a-Ga₁₁As₅₄Se₃₅ (at.%)
functional: ML-r²SCAN+D3
remark: a learned potential made the glass
predicted gap without tail states: 1.4 eV

amorphous Al41Sb32Mg20Ti7 oxynitride with 23% N
functional: ML-r2SCAN meta-GGA
remark: a learned potential made the glass
predicted gap with tail states: 2.4 eV